formula & symmetry & theory & result \\
\hline
B4V2O11 & P-1 & ML-r2SCAN & highest long-wavelength LO phonon frequency ω_LO 1521 cm^-1 \\
La2MgSi3P4 & P-4m2 & ML-r2SCAN & energy of the lowest-lying plasmon 15.4 eV \\